Estimated by a model fitted to DFT

1. α-quartz SiO2 (P3221), P on Si's site next to interstitial N: ML-predicted HSE06 (remark: shallow levels aren't counted) ε(0/-2) − E_V 6.94 eV
2. β-Si3N4, first-neighbour pair formed by a single Sr atom replacing Si and Ga occupying one Si site: surrogate HSE06 pair binding energy for a Fermi level at the valence band's top 0.82 eV
3. rhombohedral LaAlO3, Pd_int in charge state +2: estimated r2SCAN activation energy for migration 2.28 eV
4. 4H-SiC (P63mc), gallium replacing a carbon atom beside a B_C substitution: ML-HSE06 complex binding energy for total charge -2 -0.44 eV
5. HfZrO4 (Pc), Zn_Hf substitution beside Ge at a Hf site, an ordered alloy: ML-predicted HSE06 (remark: shallow levels aren't counted) ε(+1/0) referenced to the valence band edge 0.65 eV
6. germanium, N_Ge-Te_Ge complex: ML-HSE06 pair binding energy at total charge +1 1.77 eV
7. α-Al2O3, Be_Al-Hf_Al complex: ML-estimated HSE06 (remark: shallow levels aren't counted) transition level above valence band (-1/-2) 7.75 eV
8. ZnS, interstitial W in charge state +6, zinc-blende: ML-estimated r2SCAN migration enthalpy 2.26 eV
9. hexagonal La2O3, complex of one Y atom in place of a host La atom and P at a site normally held by O at nearest-neighbour separation: ML-estimated HSE06 pair binding energy (P_O(+3) + Y_La(0) → P_O–Y_La(+3)) 0.59 eV
10. ZB GaAs, complex of lithium replacing a gallium atom and phosphorus substituting for arsenic: ML-estimated HSE06 (remark: shallow levels aren't counted) -1/-2 level below the conduction band minimum 0.92 eV
11. bulk 2H-WSe2, Zr_W-Cl_i pair: ML-predicted HSE06 neutral binding energy 1.96 eV
12. zinc-blende ZnSe, W(i) in charge state +1: surrogate r2SCAN migration barrier 0.98 eV